Estimates for ideal, clean interfaces

SnO2(101) covered by CoAl(110) was studied in ML-estimated r²SCAN+rVV10 (remark: this method failed a lab check: a work of adhesion's change between two substrates), where its work of separation equals 2.7 J/m².
P213 RhSi(100) on Fd-3m LiZn(100) was studied in ML-estimated r²SCAN+rVV10, where its work of separation equals 2.2 J/m².
Pa-3 RuTe2(111) on R-3m SmSI(0001) was studied in ML-estimated r²SCAN+rVV10, where its work of separation equals 0.2 J/m².
Fdd2 Y3Ge5(010) on P-62m Pd2Si(10-10) was studied in ML-estimated r²SCAN+rVV10, where its work of separation equals 2.5 J/m².
Cmcm ScSi(111) on P63/mmc GaSe(0001) was studied in ML-estimated r²SCAN+rVV10 (remark: this method failed a lab check: work of separation), where its work of separation equals 0.4 J/m².
Within ML-estimated r²SCAN+rVV10, Fm-3m KCl(100) on I4_1/a BaWO4(001) is found to have a work of separation of 0.3 J/m².
Fd-3m ZrW2(111) on P4_2/mnm RuO2(101) was studied in ML-estimated r²SCAN+rVV10, where its work of separation equals 5.5 J/m².
P63/mmc GaSe(0001) on F-43m TbNiSb(100) was studied in ML-estimated r²SCAN+rVV10, where its work of separation equals 0.6 J/m².